Estimates, from a fitted model

For each compound: ML-estimated lattice thermal conductivity [W m⁻¹ K⁻¹]; ML-estimated formation enthalpy per atom [eV atom⁻¹]; ML-estimated melting point [K]
ZnSiSb2 is 11.3 -0.06 944
orthorhombic ZrRu2B2 (Fddd) is 16.3 -0.63 2206
Ca2ZnSb2 is 1.38 -0.86 1354
LiNb3S6 is 3.52 -1.32 1584
RbAlS2 is 1.62 -1.57 1269
LuNi0.81Co0.19Sb is 3.78 -0.87 1678
PrGeBi3Te7 is 0.50 -0.49 982
ZnAgAs is 0.99 -0.13 1017
GdNiRe is 5.7 -0.24 1699
cubic Ca0.98V4Si0.04Sb12.04 (Im-3) is 1.48 -0.25 1188
cubic ZnCuSb (F-43m) is 2.72 -0.12 954
Nb0.817Ta0.043PdSb is 2.49 -0.44 1466
Cu0.5Ta0.81Co0.5Sb (F-43m) is 2.49 -0.24 1454
GaBi0.16As0.84 is 8.6 -0.33 1143
FePO is 27.4 -1.23 1529
YMg2Bi2 is 4.10 -0.60 1321
SmBi12Fe4 is 0.87 -0.04 838
Ba5In2Sb6 is 0.72 -0.96 1311
Ba0.92Fe4Sb11.3176P0.7224 is 1.91 -0.22 1140
Bi3Ir is 2.31 -0.13 970
EuCoAs2 is 4.09 -0.82 1424
NaRhS2 is 8.8 -0.87 1416
SrHo2MgCoSi3 is 3.98 -0.66 1633
AgGdTe2 is 0.72 -1.04 1358